Estimated by a model fitted to DFT

{"formula": "film of hexagonal Pm (0001) on cubic SnTe (100)", "xc": "ML-predicted r2SCAN+rVV10", "remark": "this method failed a lab check: work of separation", "separation work [J/m^2]": 2.13}